Machine-learning estimates, not calculations

surrogate r²SCAN+rVV10 predicts that Nb (110)/Mg-terminated MgB₂ (0001) (remark: this method has passed no lab check, and failed one on pairs that react) has a work of separation of 2.9 J/m².
surrogate r²SCAN+rVV10 gives orthorhombic Cu₂SnTe₃ (010) on a monoclinic Ga₂O₃ (100) substrate (remark: this method failed a lab check: work of separation) a work of separation of 0.3 J/m².
surrogate r²SCAN+rVV10 predicts that NaCl-type InTe (110) on a monoclinic MoO₂ (101̄) substrate has a work of separation of 0.6 J/m².
surrogate r²SCAN+rVV10 gives face-centered cubic Th (100) on an orthorhombic IrSi (011) substrate a work of separation of 3.7 J/m².